Properties predicted by machine learning for materials that may not exist (not calculations):

an ML model of a dielectric-dependent hybrid with spin–orbit coupling run on SrZr0.5Sn0.5O3/BaSn0.25Ge0.75O3 on SrTiO3(001) (remark: this method failed a lab check) finished: conduction band offset of BaSn0.25Ge0.75O3 with respect to SrZr0.5Sn0.5O3 = -4.04 eV
ML-r²SCAN run on amorphous Al2O3 covered by crystalline Ti3MoN4, interfacial oxygen 7 nm⁻² (remark: a learned potential made the glass; this method failed a lab check) finished: WF_eff = 5.99 eV
an ML model of a dielectric-dependent hybrid with spin–orbit coupling run on LaGa0.75Sc0.25O3/CaSnO3 on SrSnO3(001) (remark: this method failed a lab check) finished: conduction band offset of CaSnO3 with respect to LaGa0.75Sc0.25O3 = -2.34 eV
ML-r2SCAN+rVV10 with HSE06 band edges run on CuBr(110) contacted by VH2(111) (remark: this method failed a lab check) finished: electron barrier height = 1.18 eV
ML-r2SCAN with HSE06's shift run on amorphous Al35N34Ti24Ga7 oxide (remark: a learned potential made the glass; this method failed a lab check) finished: estimated E_Tauc = 4.12 eV
ML-GW (G0W0 from HSE06) run on Ba5FeSb3 (Amm2) finished: estimated bandgap = 0.69 eV
ML-r2SCAN+rVV10 with HSE06 band edges run on NaMgAs(001) contacted by SrSn(001) (remark: this method failed a lab check) finished: electron barrier height = 0.64 eV
ML-r2SCAN+rVV10 run on amorphous La0.57Zr0.43O0.719N0.664 (remark: a learned potential made the glass) finished: gravimetric density = 5.87 g/cc
ML-r²SCAN run on BaRh4Ge6 (I-42m) finished: unscreened plasma frequency = 2.68 eV
ML-r²SCAN run on amorphous ZrO2 covered by crystalline VW, interfacial oxygen 4.5 nm⁻² (remark: a learned potential made the glass) finished: work of separation W_sep without relaxation = 3.53 J/m^2
ML-RPBE run on (102) Pd5ZnAs surface (P4/mmm) finished: ΔE_O (RPBE) = 1.29 eV
ML-r2SCAN and r2SCAN+rVV10 run on TlVO3 (R-3) finished: high-frequency relative permittivity = 6.08
ML-r²SCAN run on ZnSn(BO3)2 (R-3) finished: clamped-ion permittivity ε∞ computed with the r2SCAN functional = 3.45
ML-r2SCAN+rVV10 run on amorphous Si45N38C10O7 at 2.644 g/cm³ (remark: a learned potential made the glass) finished: Young's modulus = 206 GPa
ML-r2SCAN+rVV10 run on amorphous Sn69Se22Si9 oxide (remark: a learned potential made the glass) finished: Young's modulus = 91 GPa
ML-r²SCAN run on Ti14WIr (Cmmm) finished: formation energy from the elements = -0.09 eV atom⁻¹
ML-r2SCAN+rVV10 with HSE06 band edges run on Ba2HgBiP (P2_1/m), Mn substitutional on Bi (Mn_Bi) (remark: further charges may be stable) finished: (0/+) defect level above the top of the valence band = 0.06 eV
ML-r²SCAN run on (010) MgAl2SiAs4 surface (Pmn2_1) finished: surface formation energy = 0.62 J/m^2
ML-r2SCAN+rVV10 run on 1L MoSi2N4 supported on Pt3Sn(111) finished: ideal work of separation (unrelaxed) = 0.47 J/m^2
ML-r²SCAN run on Ni4Zn3Al6Si (P6_3/mmc) finished: estimated bandgap = 0.00 eV
ML-r2SCAN+rVV10 with HSE06 band edges run on 1L HfS2 supported on RhTe2 (remark: this method failed a lab check) finished: electron barrier height = 0.33 eV
ML-r2SCAN+rVV10 run on Al-terminated Ti3AlC2(0001) covered by Cd(0001) (remark: this method failed a lab check) finished: reversible work per unit area to separate the interface into two free surfaces = 1.42 J/m^2
ML-GW (G0W0 from r2SCAN) run on Tb(NO3)3 (R-3c) (remark: 4f levels left out) finished: estimated bandgap = 7.76 eV
ML-r²SCAN run on (001) CaMg15In4 surface (P4/mmm) finished: surface formation energy = 0.67 J/m^2